Estimated by a model fitted to DFT

Compound, Symmetry, System, Theory, Remark, Result
3C-SiC, -, Re_Si-V_Si pair, ML-HSE06, -, binding energy (Fermi level at mid-gap) 1.33 eV
zinc-blende BN, -, gallium substituting for boron next to a missing nitrogen atom, ML-HSE06, -, pair binding energy for a Fermi level at the valence band's top 1.36 eV
m-ZrO2, -, nearest-neighbour pair of Se occupying one O site and one In atom in place of a host Zr atom, ML-estimated HSE06, -, energy gain upon In_Zr(+1) + Se_O(+4) → In_Zr–Se_O(+5) 1.41 eV
α-GaN, -, "F at a N site next to an extra, interstitial Cr atom", surrogate HSE06, -, binding energy (Fermi level at mid-gap) -0.61 eV
monoclinic HfO2, P21/c, Ag_Hf substitution paired with an Ag_Hf substitution, estimated HSE06, -, binding energy with pair and constituents neutral 0.83 eV
α-Al2O3, R-3c, "interstitial Li next to interstitial vanadium (V, which isn't a vacancy)", ML-estimated HSE, -, pair binding energy for (Li_i–vanadium_i)^{-} formed from Li_i^{-} + vanadium_i^{0} (positive = bound) 1.62 eV
MgO, Fm-3m, beryllium interstitial beside substitutional lithium on the magnesium sublattice, ML-estimated HSE06, -, binding energy at E_F = the valence band's top 1.26 eV
zinc-blende GaAs, -, Al on Ga's site next to Cu on Ga's site, ML-predicted HSE06, shallow levels aren't counted, -1/-2 ionization level above the VBM 0.51 eV
silicon, -, C in place of one Si atom paired with substitutional Mg on the Si sublattice, ML-estimated HSE06, -, binding energy with the Fermi level at the conduction band's bottom 0.91 eV
"Hf0.5Zr0.5O2 in hafnia's polar orthorhombic form, with Hf and Zr in alternate (001) planes", -, nearest-neighbor pair of an In_Hf substitution and As replacing a Hf atom, surrogate HSE06, shallow levels aren't counted, 0/-2 thermodynamic level (from VBM) 3.57 eV
wurtzite AlN, -, As_N-B_Al complex, estimated HSE06, -, binding energy associated with As_N(+1) + B_Al(0) → As_N–B_Al(+1) 1.4 eV